These calculated values have been blurred a little, so none is exact.

This section concerns diffusion of B-site Zn via B vacancies in zinc-blende boron monoarsenide (F4̄3m, charge state -4) (remark: The guest and the vacancy have formal charges of one sign, so they may repel, and be kept together only by the definition; In r2SCAN a form with the empty site further from the guest, or the host further rearranged, lies up to 0.2 eV below the lowest compact form; The r2SCAN search in 216 sites also met a path whose top is at only about 3.1 eV), whose top of the highest hop in which the guest moves in approximate HSE06 is 1.43 eV.
Approximate r2SCAN shift of the band offsets (In0.25Ga0.75As less GaAs) for the In0.25Ga0.75As/GaAs(001) heterostructure with an interfacial As atom replaced by Sb (0.78 × 10¹⁴ atoms per square centimeter): 0.01 eV.
If approximate r2SCAN with hybrid band edges is used for La0.8Zr0.2O1.6 on top of Si3Ge (remark: a learned potential made the glass; this method failed its lab check), the resulting hole barrier is 2.4 eV.
At the approximate HSE06 level, the binding energy (positive if they attract) (between neutral defects) for the (Na_Cu + Mg_Cu) complex in red copper oxide (Pn-3m, No. 224) (remark: the host may rearrange around Mg_Cu–Na_Cu(0)) is 0.58 eV.
Within approximate HSE06, the binding energy (positive if they attract) (between neutral defects) for Pt on Si's site next to interstitial O in diamond cubic Si (Fd-3m) comes to about 0.50 eV.
